Neural-network predictions for real and hypothetical materials.

## Au3Cu2Ag (P-3m1)
ML-r²SCAN results
remark: probably metallic, and in good metals electrons carry most of the heat
minimum lattice thermal conductivity: 0.551 W/(m K)

## YCo5Ga7 (Imm2)
ML-r²SCAN results
remark: probably metallic, and in good metals electrons carry most of the heat
minimum lattice thermal conductivity: 1.09 W/(m K)

## vanadium(III) phosphate (Cmcm)
ML-r²SCAN results
elastic constant (C33): 185 GPa

## Y3MnV8Zn (P3m1)
ML-r²SCAN results
largest atomic moment: 3.66 μB

## SrBi3Co3TiO12 (R3), at 300 K
ML-r2SCAN+U results
frequency below which heat is carried (90%): 179 cm-1

## IrNiCuGe2 (Pmma)
ML-r²SCAN results
mean sound speed: 2.93 km/s

## AlVSe3S (P1), T = 300 K
ML-r2SCAN+rVV10 results
lattice thermal conductivity in 100 nm grains: 3.10 W/(m K)

## V2RhIr3Zn2 (Pn-3m)
ML-r²SCAN results
cohesive energy: 5.34 eV/atom